Learned estimates of DFT results for real and hypothetical materials (not simulated directly):

With ML-r²SCAN + SOC, we obtain for Na4GeS2O2 (P-1, triclinic) a valence-band spin-splitting constant of 0.0000 eV Å. Calculations on FrHgAlF6 (P1, triclinic) with ML-r²SCAN + SOC yield a valence-band spin-splitting constant of 0.1347 eV Å. Calculations on K2NbCl8 (C2/m) with ML-r²SCAN + SOC yield a valence-band spin-splitting constant of 0.0000 eV Å. Calculations on In2TeS5 (I41md, tetragonal) with ML-r²SCAN + SOC yield a valence-band spin-splitting constant of 0.1202 eV Å. With ML-r²SCAN + SOC, we obtain for Na2MoO3 (Immm, orthorhombic) a valence-band spin-splitting constant of 0.0000 eV Å. Calculations on CsKPbO3 (Cmcm) with ML-r²SCAN + SOC yield a valence-band spin-splitting constant of 0.0000 eV Å. Calculations on O8H16CdN6S2 (C2/c, monoclinic) with ML-r²SCAN + SOC yield a valence-band spin-splitting constant of 0.0000 eV Å. Calculations on Ag2Pb3Cl8 (C2/m, monoclinic) with ML-r²SCAN + SOC yield a valence-band spin-splitting constant of 0.0000 eV Å. With ML-r²SCAN + SOC, we obtain for Si22H28N6O8Zn (P-1, triclinic) a valence-band spin-splitting constant of 0.0000 eV Å. With ML-r²SCAN + SOC, we obtain for Sr3La2MoO9 (P-3m1, trigonal) a valence-band spin-splitting constant of 0.0000 eV Å. With ML-r²SCAN + SOC, we obtain for Fr2RbI2ClF18 (P-1, triclinic) a valence-band spin-splitting constant of 0.0000 eV Å. Calculations on Na2CaCdAs2 (Pmc21, orthorhombic) with ML-r²SCAN + SOC yield a valence-band spin-splitting constant of 0.2721 eV Å.